{"compound": "orthorhombic Mn3VFe3CoO14", "space_group": "Imm2, no. 44", "system": "(121) surface, from the bulk band edges", "method": "ML-HSE", "ionisation energy [eV]": 7.53}
{"compound": "monoclinic BaHf(PO4)2", "space_group": "C2/m, no. 12", "system": "(11-2) surface, from the bulk band edges", "method": "ML-r²SCAN", "ionisation energy [eV]": 7.89}
{"compound": "monoclinic Ba3In2(PO4)4", "space_group": "P2_1/c, no. 14", "system": "(11-1) surface, from the bulk band edges", "method": "ML-r²SCAN", "ionisation energy [eV]": 6.78}
{"compound": "monoclinic Mg7NbSi2N9", "space_group": "P2_1/m, no. 11", "system": "(10-1) surface, from the bulk band edges", "method": "ML-HSE", "ionisation energy [eV]": 4.55}
{"compound": "triclinic MgZn2CdP4S10", "space_group": "P-1, no. 2", "system": "(30-2) surface, from the bulk band edges", "method": "ML-r²SCAN", "ionisation energy [eV]": 6.20}
{"compound": "orthorhombic lithium vanadyl phosphate", "space_group": "Pnma, no. 62", "system": "(210) surface, from the bulk band edges", "method": "ML-r2SCAN+U", "ionisation energy [eV]": 6.30}
{"compound": "CaCuScTe3", "space_group": "Cmcm", "system": "(021) surface, from the bulk band edges", "method": "ML-r2SCAN+rVV10", "ionisation energy [eV]": 4.90}
{"compound": "tetragonal Sr2HfO4", "space_group": "I4/mmm, no. 139", "system": "(001) surface, from the bulk band edges", "method": "ML-r²SCAN", "ionisation energy [eV]": 4.39}